V3AuLa2 in P2/m, (001) surface
functional: ML-r2SCAN
work function φ: 2.67 eV

bilayer GaGeTe
functional: ML-r2SCAN+rVV10
remark: this method failed a lab check
separation work: 0.251 J m⁻²